A fitted model's guesses for materials that may not exist (not calculations)

Crystal & Symmetry & Theory & Remark & Result \\
\hline
glassy Ga$_{26}$Sb$_{16}$Te$_{58}$ & - & ML-r2SCAN with HSE06's shift & a learned potential made the glass; this method failed a lab check & estimated Tauc gap 0.87 eV \\
orthorhombic Sc$_{16}$Zn$_{12}$Ir$_3$Pd & Pmm2 & ML-r2SCAN meta-GGA & - & plasma frequency 2.69 eV \\